Surrogate-model predictions

{"compound": "BaHI(001) grown on trigonal SiO₂(01-11)", "method": "surrogate r²SCAN+rVV10", "ideal work of separation (W_sep) [J m-2]": 0.4}
{"compound": "Ni₃S₂(10-11) grown on Ti₂AlN(10-10)", "method": "surrogate r²SCAN+rVV10", "ideal work of separation (W_sep) [J m-2]": 1.7}
{"compound": "I4/mmm Gd2BiO2(103) on R3m GeTe(11-20)", "method": "surrogate r²SCAN+rVV10", "remark": "this method failed a lab check: work of separation", "ideal work of separation (W_sep) [J m-2]": 0.7}
{"compound": "ThS₂(100) grown on KF(100)", "method": "surrogate r²SCAN+rVV10", "ideal work of separation (W_sep) [J m-2]": 0.2}
{"compound": "LiPd(10-10) grown on tetragonal MoO₂(100)", "method": "surrogate r²SCAN+rVV10", "ideal work of separation (W_sep) [J m-2]": 1.5}
{"compound": "Pd(001) on La2SiO5(100) (X1 oxyorthosilicate structure)", "method": "surrogate r²SCAN+rVV10", "remark": "this method failed a lab check: a work of adhesion's change between two substrates", "separation work [J m-2]": 1.1}
{"compound": "LuRh₂(100) grown on GeAsSe(001)", "method": "surrogate r²SCAN+rVV10", "remark": "this method failed a lab check: work of separation", "ideal work of separation (W_sep) [J m-2]": 1.8}
{"compound": "PdGe(011) grown on Pd₂Si(11-21)", "method": "surrogate r²SCAN+rVV10", "ideal work of separation (W_sep) [J m-2]": 2.3}
{"compound": "C2/m CuAl(001) on Fm-3m Na2Se(111)", "method": "surrogate r²SCAN+rVV10", "remark": "this method failed a lab check: work of separation", "ideal work of separation (W_sep) [J m-2]": 0.8}
{"compound": "P-3m1 PdTe2(0001) on R-3c Fe2O3(01-12)", "method": "surrogate r²SCAN+rVV10", "remark": "this method failed a lab check: work of separation", "ideal work of separation (W_sep) [J m-2]": 0.5}
{"compound": "P63/mmc Cr2AlC(0001) on F-43m CuI(110)", "method": "surrogate r²SCAN+rVV10", "remark": "this method failed a lab check: work of separation", "ideal work of separation (W_sep) [J m-2]": 1.7}
{"compound": "CaSO₄(010) grown on PbSe(100)", "method": "surrogate r²SCAN+rVV10", "ideal work of separation (W_sep) [J m-2]": 0.3}
{"compound": "RuAl(111) grown on SrMg₂N₂(0001)", "method": "surrogate r²SCAN+rVV10", "remark": "this method failed a lab check: work of separation", "ideal work of separation (W_sep) [J m-2]": 2.6}
{"compound": "In(110) grown on FeNi₃(100)", "method": "surrogate r²SCAN+rVV10", "ideal work of separation (W_sep) [J m-2]": 2.6}
{"compound": "TaN(11-20) (P-62m) grown on Sm₂O₂Te(103)", "method": "surrogate r²SCAN+rVV10", "remark": "this method failed a lab check: work of separation", "ideal work of separation (W_sep) [J m-2]": 1.2}
{"compound": "cubic HfO₂(110) grown on ScAlN₂(110) [wurtzite (10-10)]", "method": "surrogate r²SCAN+rVV10", "ideal work of separation (W_sep) [J m-2]": 2.4}